a-Ga₀.₈₅Si₀.₁₅ by ML-r2SCAN+D3 (remark: a learned potential made the glass) => predicted gap without tail states 1.79 eV
amorphous Se54Al34Ti12 oxide by ML-r²SCAN (remark: a learned potential made the glass) => predicted gap with tail states 3.00 eV